# Properties predicted by machine learning (not simulated directly)

Calculations on intermetallic Ta6Mo3Ir (space group P21/m) with ML-r²SCAN yield an energy of formation of -0.29 eV/atom.

With ML-HSE06 on a learned potential's paths, we obtain for Se vacancy hopping in Cs2LiGaNi3GeSe8 (space group I-4) (path: the easiest) a migration barrier of 0.87 eV.